Q: What does ML-r²SCAN and HSE06 give for monoclinic Hg6ZnTe3S13 (space group Pm, monoclinic)?
A: The static relative permittivity is 19.8.

Task: estimate the ML-r²SCAN+U and HSE06 result for hexagonal KBH2As2O6 (space group P6_3mc, hexagonal).
Answer: static relative permittivity 5.48

Q: What does ML-r²SCANh give for orthorhombic Zn2BaS3 (space group Fdd2, orthorhombic)?
A: The static relative permittivity is 11.6.

Task: estimate the ML-r²SCAN+U and HSE06 result for monoclinic UBa2Na3O6 (space group C2/m, monoclinic).
Answer: static relative permittivity 14.4

Task: estimate the ML-r2SCAN result for tetragonal C17H13N3O (space group P4/mmm, tetragonal).
Answer: static relative permittivity 3.90

Q: What does ML-r2SCAN give for monoclinic MgBiYSiO6 (space group Pc, monoclinic)?
A: The static relative permittivity is 29.6.

Task: estimate the ML-r²SCAN and HSE06 result for monoclinic Cr2Cu2GeS6 (space group C2/m, monoclinic).
Answer: static relative permittivity 11.4

Task: estimate the ML-r2SCAN result for orthorhombic Ga3NbN4 (space group Pmn2_1, orthorhombic).
Answer: static relative permittivity 14.5

Task: estimate the ML-r2SCAN result for triclinic PdH3C5O3S (space group P-1, triclinic).
Answer: static relative permittivity 4.55

Q: What does ML-r2SCAN give for orthorhombic Na2Al2Hf3O10·2H2O (space group Fdd2, orthorhombic)?
A: The static relative permittivity is 12.8.

Q: What does ML-r2SCAN give for trigonal GaSiO3 (space group P-31m, trigonal)?
A: The static relative permittivity is 7.9.

Task: estimate the ML-r²SCANh result for orthorhombic Cu8VBa5O17 (space group P2_12_12_1, orthorhombic).
Answer: static relative permittivity 13.6

Task: estimate the ML-r2SCAN result for rhombohedral Ti3Mg2O8 (space group R3, rhombohedral).
Answer: static relative permittivity 25.5

Q: What does ML-r²SCAN and HSE06 give for orthorhombic Pb3Al4Sr3O12 (space group Immm, orthorhombic)?
A: The static relative permittivity is 18.2.

Q: What does ML-r²SCAN+U and HSE06 give for monoclinic Sc2Co2Zn5O12 (space group C2, monoclinic)?
A: The static relative permittivity is 13.1.

Task: estimate the ML-r2SCAN result for monoclinic NdI3O12 (space group C2, monoclinic).
Answer: static relative permittivity 8.5